Machine-learned estimates follow: all values approximate what the named method would give, and none is a calculation or measurement. Some random noise has been added.

The ML-estimated HSE06 result for the pair binding strength (energy by which the neutral pair lies below its separate neutral constituents) of a vacant Mo site and an extra Zn atom on the monolayer in adjacent positions in the monolayer MoTe2 lattice is about 2.5 eV.
Going by ML-estimated HSE06, the binding energy for S at a site normally held by Mo adjacent to the Bi-on-Mo substitution in monolayer MoTe2 (remark: all defects neutral) should be 1.0 eV.
What does ML-estimated HSE06 give for the defect-defect binding energy of a complex of the Ag interstitial and Au at an interstitial site at nearest-neighbour separation in tetragonal SrTiO3 (remark: all defects neutral)? 1.82 eV.
The predicted binding energy (energy released when two neutral defects form a neutral pair) for a single P atom replacing Be adjacent to Si at a site normally held by O in BeO (P63mc), using ML-estimated HSE06, is 5.0 eV.
The ML-estimated HSE06 data give the binding energy for the 1NN complex of As substituting for O with substitutional Br on the O site in anatase TiO2 (remark: all defects neutral) as about 2.9 eV.
ML-estimated HSE06 predicts the pair stabilization energy (energy saved by combining two neutral defects into a neutral complex) for the first-neighbour pair formed by the Sb_O substitutional defect and Sn substituting for Zr in monoclinic ZrO2 to be 0.61 eV.
ML-estimated HSE06 predicts the binding energy (neutral pair relative to its separate neutral parts, positive if bound) for a single Cr atom replacing Zr directly beside a vacancy on the Zr sublattice in ZrSiO4 to be 2.1 eV.
Evaluating the pairing energy (isolated neutral defects minus neutral pair, positive if bound) for interstitial Sc and interstitial Ta in adjacent positions in the α-Al2O3 lattice with ML-estimated HSE06 gives 1.3 eV.
If ML-estimated HSE06 is used for interstitial Ti in the first coordination shell of S on the Te sublattice in CdTe (F-43m), the resulting association energy (energy released on pairing, with all species neutral) is 0.49 eV.
Turning to the nearest-neighbour configuration of interstitial Zr and the Cu_i defect in Al2O3 (C2/m), the ML-estimated HSE06 pair dissociation energy (energy needed to split the neutral pair into isolated neutral defects) amounts to about -0.52 eV.
In the ML-estimated HSE06 description of the As_Sb substitutional defect as a nearest neighbour of a single As atom replacing Ga in zinc-blende GaSb, the neutral-pair binding energy (positive when the pair is more stable than its separate neutral parts) is 0.3 eV.
Based on ML-estimated HSE06, the binding energy (cost of moving the two defects far apart, all species neutral) for the first-neighbour pair formed by one Re atom in place of a host Hf atom and As substituting for Hf in HfO2 (P21/c) is estimated at 4.7 eV.
